Machine-learning estimates, not calculations

ScSi(111) deposited on PtSb(101̄0)
functional: ML-estimated r²SCAN+rVV10
ideal work of separation (W_sep): 1.66 J m-2